Machine-learning estimates, not calculations

estimated r²SCAN+rVV10 predicts that a CuAl2(110) [I4/mcm]/Cu3Sn(001) [Pmmn] stack has an ideal work of separation of 2.1 J m⁻². estimated r²SCAN+rVV10 gives a Ti2O(10-10) [P-3m1]/Ir(111) [Fm-3m] stack an ideal work of separation of 6.2 J m⁻². estimated r²SCAN+rVV10 gives P6/mmm NbB2(0001) on R-3m NaTmS2(10-14) (remark: this method failed a lab check: work of separation) an ideal work of separation of 2 J m⁻². estimated r²SCAN+rVV10 predicts that a LuMg(100) [Pm-3m]/BaI2(001) [Pnma] stack (remark: this method failed a lab check: work of separation) has an ideal work of separation of 0.7 J m⁻². estimated r²SCAN+rVV10 predicts that a HfSi2(010) [Cmcm]/Ag(110) [Fm-3m] stack has an ideal work of separation of 2.1 J m⁻². estimated r²SCAN+rVV10 predicts that Pnma NiGe(101) on Pnma NiSi(001) has an ideal work of separation of 3.2 J m⁻². estimated r²SCAN+rVV10 gives a PdSi(101) [Pnma]/CaAgP(10-10) [P-62m] stack (remark: this method failed a lab check: work of separation) an ideal work of separation of 2.1 J m⁻². estimated r²SCAN+rVV10 gives CoAl(110) on ZrO2(101) (tetragonal zirconia structure) (remark: this method failed a lab check: a work of adhesion's change between two substrates) an ideal work of separation of 1.3 J m⁻². estimated r²SCAN+rVV10 predicts that a LaS(100) [Fm-3m]/Mg2Sn(111) [Fm-3m] stack (remark: this method failed a lab check: work of separation) has an ideal work of separation of 1 J m⁻². estimated r²SCAN+rVV10 predicts that P63/mmc Ti2GaN(10-11) on Pmmn CrSBr(001) (remark: this method failed a lab check: work of separation) has an ideal work of separation of 0.4 J m⁻². estimated r²SCAN+rVV10 predicts that P-3m1 TiTe2(0001) on P213 RhSi(110) has an ideal work of separation of 0.7 J m⁻². estimated r²SCAN+rVV10 predicts that a TaAs(103) [I41md]/Hf3Te2(001) [I4/mmm] stack has an ideal work of separation of 0.4 J m⁻². estimated r²SCAN+rVV10 gives an ErMg(100) [Pm-3m]/B6O(10-11) [R-3m] stack (remark: this method failed a lab check: work of separation) an ideal work of separation of 4 J m⁻². estimated r²SCAN+rVV10 gives a BaMoO3(100) [Pm-3m]/RbLaSe2(10-14) [R-3m] stack (remark: this method failed a lab check: work of separation) an ideal work of separation of 1 J m⁻². estimated r²SCAN+rVV10 gives a Zn2SnO4(001) [Imma] [spinel (100)]/Na3OCl(100) [Pm-3m] stack an ideal work of separation of 1.8 J m⁻². estimated r²SCAN+rVV10 gives a NbAs2(001) [C2/m]/HgCdO2(11-1) [C2/m] stack (remark: this method failed a lab check: work of separation) an ideal work of separation of 3.1 J m⁻². estimated r²SCAN+rVV10 predicts that Pm-3m TiIr3(111) on P3221 SiO2(10-10) (remark: this method failed a lab check: work of separation) has an ideal work of separation of 3.1 J m⁻². estimated r²SCAN+rVV10 predicts that P63/mmc Tl(10-11) on I4/mcm RbN3(001) (remark: this method failed a lab check: work of separation) has an ideal work of separation of 0.4 J m⁻². estimated r²SCAN+rVV10 predicts that a Mo3Te4(10-11) [R-3]/ZrO2(100) [Pca21] stack (remark: this method failed a lab check: work of separation) has an ideal work of separation of 0.7 J m⁻². estimated r²SCAN+rVV10 predicts that Fd-3m LuIr2(100) on P63/mmc Ta2AlC(0001) has an ideal work of separation of 5.2 J m⁻². estimated r²SCAN+rVV10 gives a MgGeP2(001) [I-42d]/ZnGa2O4(100) [Fd-3m] stack an ideal work of separation of 2.5 J m⁻². estimated r²SCAN+rVV10 predicts that rock salt-structured NbC(110) covered by La(111) (remark: this method has passed no lab check, and failed one on pairs that react) has an ideal work of separation of 3.8 J m⁻². estimated r²SCAN+rVV10 gives Fm-3m TbTe(100) on Fd-3m Fe3O4(100) an ideal work of separation of 2.1 J m⁻². estimated r²SCAN+rVV10 gives an AuZn(110) [Pm-3m]/SrTl(100) [Pm-3m] stack an ideal work of separation of 1.9 J m⁻². estimated r²SCAN+rVV10 predicts that a Li(110) [Im-3m]/Si(110) [Fd-3m] stack (remark: this method failed a lab check: work of separation) has an ideal work of separation of 2.5 J m⁻². estimated r²SCAN+rVV10 gives a Ta2Ni(110) [I4/mcm]/TiS3(001) [P21/m] stack (remark: this method failed a lab check: work of separation) an ideal work of separation of 3.7 J m⁻². estimated r²SCAN+rVV10 gives lithium niobate-structured LiTaO3(11−20) covered by CuAu(101) (remark: this method failed a lab check: a work of adhesion's change between two substrates) an ideal work of separation of 1.1 J m⁻². estimated r²SCAN+rVV10 predicts that Pbcn Mo2C(101) on P-3m1 TiSe2(0001) has an ideal work of separation of 2 J m⁻². estimated r²SCAN+rVV10 gives an YSe(100) [Fm-3m]/La2Pd2O5(100) [P42/m] stack (remark: this method failed a lab check: work of separation) an ideal work of separation of 1.3 J m⁻². estimated r²SCAN+rVV10 predicts that a NbFeSb(110) [F-43m]/InP(110) [F-43m] stack has an ideal work of separation of 2.5 J m⁻². estimated r²SCAN+rVV10 predicts that a Nb4AlC3(0001) [P63/mmc]/Y5Si3(10-10) [P63/mcm] stack has an ideal work of separation of 3.5 J m⁻². estimated r²SCAN+rVV10 predicts that R3m NiS(10-11) on P63/mmc Tc(0001) has an ideal work of separation of 3.1 J m⁻².